Machine-learning estimates, not calculations

{"compound": "Ta₂GaC(0001)/YRh₂(111) junction", "method": "surrogate r²SCAN+rVV10", "work of separation [J/m2]": 4.04}
{"compound": "P-4m2 AlGaAs2(112) [zincblende (110)] on Pnma SrHfO3(010)", "method": "surrogate r²SCAN+rVV10", "work of separation [J/m2]": 0.96}
{"compound": "Mo₂C(010)/cubic GaN(110) junction", "method": "surrogate r²SCAN+rVV10", "remark": "this method failed a lab check: work of separation", "work of separation [J/m2]": 3.13}
{"compound": "Nb₃Au(111)/Cu₂ZnSiS₄(010) junction", "method": "surrogate r²SCAN+rVV10", "remark": "this method failed a lab check: work of separation", "work of separation [J/m2]": 2.09}
{"compound": "F-43m CdS(110) on R-3 MgTiO3(10-14)", "method": "surrogate r²SCAN+rVV10", "work of separation [J/m2]": 0.49}
{"compound": "UO₃(110)/NdOCl(001) junction", "method": "surrogate r²SCAN+rVV10", "work of separation [J/m2]": 0.88}
{"compound": "Cmce Ga(100) on R-3m Bi2Te2Se(0001)", "method": "surrogate r²SCAN+rVV10", "remark": "this method failed a lab check: work of separation", "work of separation [J/m2]": 0.45}
{"compound": "R-3m PtTe(0001) on Fm-3m Cs2GeF6(111)", "method": "surrogate r²SCAN+rVV10", "remark": "this method failed a lab check: work of separation", "work of separation [J/m2]": 0.16}
{"compound": "Pd(111)/Ga-terminated Ti₂GaC(0001) stack", "method": "surrogate r²SCAN+rVV10", "remark": "this method has passed no lab check, and failed one on pairs that react", "work of separation [J/m2]": 4.27}
{"compound": "P41212 Ti5Si4(001) on P4/nmm LaOCl(001)", "method": "surrogate r²SCAN+rVV10", "remark": "this method failed a lab check: work of separation", "work of separation [J/m2]": 0.69}
{"compound": "Pt(001)/HfSi₂(111) stack", "method": "surrogate r²SCAN+rVV10", "remark": "this method has passed no lab check, and failed one on pairs that react", "work of separation [J/m2]": 4.69}
{"compound": "C2/m TaSb2(001) on P21/m In6S7(100)", "method": "surrogate r²SCAN+rVV10", "remark": "this method failed a lab check: work of separation", "work of separation [J/m2]": 1.85}
{"compound": "Bi₂O₂Te(101)/KSnAs(101̄0) junction", "method": "surrogate r²SCAN+rVV10", "work of separation [J/m2]": 0.68}
{"compound": "V₃Si(111)/Ga(001) junction", "method": "surrogate r²SCAN+rVV10", "work of separation [J/m2]": 3.6}
{"compound": "Cu₃Au(100)/PbCl₂(001) junction", "method": "surrogate r²SCAN+rVV10", "remark": "this method failed a lab check: work of separation", "work of separation [J/m2]": 0.82}
{"compound": "FePd(001)/SrSe(100) junction", "method": "surrogate r²SCAN+rVV10", "remark": "this method failed a lab check: work of separation", "work of separation [J/m2]": 1.19}
{"compound": "Cmc21 Si2N2O(100) on I4/mmm Li2CN2(101)", "method": "surrogate r²SCAN+rVV10", "work of separation [J/m2]": 2.34}
{"compound": "I4/mmm NbPd3(001) on I-42d ZnGeP2(110)", "method": "surrogate r²SCAN+rVV10", "remark": "this method failed a lab check: work of separation", "work of separation [J/m2]": 3.04}
{"compound": "ScSe(100)/SrSb₂O₆(101̄2) junction", "method": "surrogate r²SCAN+rVV10", "remark": "this method failed a lab check: work of separation", "work of separation [J/m2]": 2.16}
{"compound": "YGe(010)/Cu₂GeTe₃(010) junction", "method": "surrogate r²SCAN+rVV10", "work of separation [J/m2]": 1.43}
{"compound": "Ta(110)/ScNiSb(110) junction", "method": "surrogate r²SCAN+rVV10", "remark": "this method failed a lab check: work of separation", "work of separation [J/m2]": 3.06}
{"compound": "AgCuS(010)/ZnAl₂O₄(100) junction", "method": "surrogate r²SCAN+rVV10", "work of separation [J/m2]": 1.11}
{"compound": "Pd₄S(100)/Ta₂B(101) junction", "method": "surrogate r²SCAN+rVV10", "work of separation [J/m2]": 4.95}
{"compound": "Im-3m Mo(110) on R-3m RbPrSe2(10-14)", "method": "surrogate r²SCAN+rVV10", "remark": "this method failed a lab check: work of separation", "work of separation [J/m2]": 1.46}
{"compound": "1T'-MoTe₂(001)/ZnSnP₂(110) junction", "method": "surrogate r²SCAN+rVV10", "remark": "this method failed a lab check: work of separation", "work of separation [J/m2]": 0.27}
{"compound": "Pd(111)/LaB₆(111) stack", "method": "surrogate r²SCAN+rVV10", "remark": "this method has passed no lab check, and failed one on pairs that react", "work of separation [J/m2]": 2.96}
{"compound": "Ru(101̄1)/ZrN(100) junction", "method": "surrogate r²SCAN+rVV10", "work of separation [J/m2]": 3.25}
{"compound": "NbAs(001)/Y₂Ti₂O₇(100) junction", "method": "surrogate r²SCAN+rVV10", "remark": "this method failed a lab check: work of separation", "work of separation [J/m2]": 1.65}
{"compound": "NiAl(110) on ZrC(110) (rock salt structure)", "method": "surrogate r²SCAN+rVV10", "remark": "this method has passed no lab check, and failed one on pairs that react", "work of separation [J/m2]": 3.51}
{"compound": "Be(0001) on KMgF3(110) (cubic perovskite structure)", "method": "surrogate r²SCAN+rVV10", "remark": "this method failed a lab check: a work of adhesion's change between two substrates", "work of separation [J/m2]": 0.55}
{"compound": "ZrSi₂(021)/Cu₆Sn₅(001) junction", "method": "surrogate r²SCAN+rVV10", "work of separation [J/m2]": 1.94}
{"compound": "PtSi(011)/HfSi₂(001) junction", "method": "surrogate r²SCAN+rVV10", "work of separation [J/m2]": 2.15}